Estimated by a model fitted to DFT

monoclinic YNbO4(010) on monoclinic TiS3(001) | surrogate r²SCAN+rVV10 | ideal work of separation 0.3 J m-2
hexagonal Ti3SiC2(0001) on cubic ZrB12(100) | surrogate r²SCAN+rVV10 | ideal work of separation 5 J m-2
hexagonal Tm(0001) on cubic YPt2(111) | surrogate r²SCAN+rVV10 | ideal work of separation 3.9 J m-2
baddeleyite-type ZrO2(111) covered by Ta(110) | surrogate r²SCAN+rVV10 (remark: this method failed a lab check: a work of adhesion's change between two substrates) | ideal work of separation 2.3 J m-2
cubic Mg2Si(110) on hexagonal AgCoO2(0001) | surrogate r²SCAN+rVV10 | ideal work of separation 1.9 J m-2
TiO2(110) [P4_2/mnm] on orthorhombic P(010) | surrogate r²SCAN+rVV10 | ideal work of separation 0.3 J m-2
Zr-terminated CaZrO3(010) covered by Al(001) | surrogate r²SCAN+rVV10 (remark: this method failed a lab check: a work of adhesion's change between two substrates) | ideal work of separation 1.4 J m-2
tetragonal FePt(001) on monoclinic Ta6S(001) | surrogate r²SCAN+rVV10 | ideal work of separation 4.8 J m-2
cubic PbSe(100) on tetragonal K2PdCl4(001) | surrogate r²SCAN+rVV10 | ideal work of separation 0.2 J m-2
cubic Mo(111) on cubic LaRh2(100) | surrogate r²SCAN+rVV10 | ideal work of separation 3.9 J m-2
P63/mmc Pt2Si3(0001) on C2/m Ni3Sn4(001) | surrogate r²SCAN+rVV10 | ideal work of separation 2 J m-2
orthorhombic PtGe2(010) on cubic Ta(110) | surrogate r²SCAN+rVV10 | ideal work of separation 3.5 J m-2